Estimates, from a fitted model

Each compound, then its ML-estimated thermal conductivity κ [W/(m K)]
Cu3TiTe3.17Se0.83 2.09
potassium silver sulfide (KAg3S2) 0.470
Sc0.12Yb1.88Si2O7 4.42
Y-Pt-Co compound YPtCo 5.4
sodium molybdenum oxide (Na2MoO3) 5.3
K3Nb2.7Sb0.3B2O12 1.98
SnS0.17Se0.83 1.07
O2P 5.0
Na2Ge2O5 (sodium digermanate) 3.76
Ge3P4Pt 9.5
calcium gadolinium iron oxide (Ca4GdFe3O10) 3.44
NSbSc 16.0
In2SeSi 4.38
lanthanum platinum silicide (LaPt3Si2) 13.2
cesium nitride (Cs3N) 0.77
scandium hafnium antimonide (ScHfSb) 12.6